cubic CaCu3Nb4O12 (No. 204); ML-r2SCAN; Im ε_inter at ħω = 0.75 eV 2.1
La4HgTeSe2 (P2/m); ML-r²SCAN+rVV10; Im ε_inter at ħω = 0.75 eV 36